ML-r2SCAN predicts that GaRh5Ti4 [No. 123] has a plasma frequency of 4.15 eV.

ML-r2SCAN gives BaAcGaSi [Amm2] a plasma frequency of 2.06 eV.

ML-r2SCAN predicts that Y5Zn10InRu [R-3m] has a plasma frequency of 2.87 eV.

ML-r2SCAN predicts that Zr3CdN4 [No. 12] has a plasma frequency of 4.39 eV.

ML-r2SCAN predicts that Pt2Pd8Rh [No. 12] has a plasma frequency of 5.24 eV.

ML-r2SCAN predicts that Rh4Y3Ca [No. 123] has a plasma frequency of 4.91 eV.

ML-r2SCAN predicts that Cr2V4C3As3 [No. 15] has a plasma frequency of 1.93 eV.

ML-r2SCAN+rVV10 predicts that LaCoSn2Bi [P4/mmm] has a plasma frequency of 3.87 eV.

ML-r2SCAN gives Pt2AlMgSr [No. 119] a plasma frequency of 5.32 eV.

ML-r2SCAN gives Pd3RhBa8 [No. 21] a plasma frequency of 1.92 eV.

ML-r2SCAN predicts that Fe6In2C [P4/mmm] has a plasma frequency of 2.80 eV.

ML-r2SCAN gives Cr2YSe2S2 [No. 4] a plasma frequency of 0.90 eV.

ML-r2SCAN predicts that In3CoLu8 [No. 186] has a plasma frequency of 0.90 eV.

ML-r2SCAN gives RhCu4 [No. 87] a plasma frequency of 5.23 eV.

ML-r2SCAN gives Sr3Ga19Cu4Ag5 [Cmmm] a plasma frequency of 4.44 eV.

ML-r2SCAN predicts that AlIr2La2 [No. 71] has a plasma frequency of 3.66 eV.

ML-r2SCAN predicts that UCr6S8 [No. 148] has a plasma frequency of 0.84 eV.

ML-r2SCAN gives Y14Co3Ag7IrRh14 [P21/c] a plasma frequency of 2.30 eV.

ML-r2SCAN gives RuTa3Zr2 [No. 194] a plasma frequency of 3.14 eV.

ML-r2SCAN gives PdNiNb6 [No. 139] a plasma frequency of 4.32 eV.

ML-r2SCAN predicts that Sc2Zr5In [Amm2] has a plasma frequency of 2.20 eV.

ML-r2SCAN predicts that Cu2CaSr3 [No. 12] has a plasma frequency of 2.60 eV.

ML-r2SCAN gives Au2RuIn2Zr2 [No. 12] a plasma frequency of 3.24 eV.

ML-r2SCAN predicts that Co5VTi4 [No. 123] has a plasma frequency of 3.58 eV.